# A fitted model's guesses (not calculations)

ML-r2SCAN meta-GGA predicts that KV3Pd5Pb2Au3 (space group Pmmn) has a plasma frequency of 2.58 eV.
ML-r2SCAN meta-GGA gives crystalline Hf3Zr on amorphous ZrO2 with 7 O/nm² between them (remark: a learned potential made the glass) a unrelaxed work of separation of 3.19 J/m².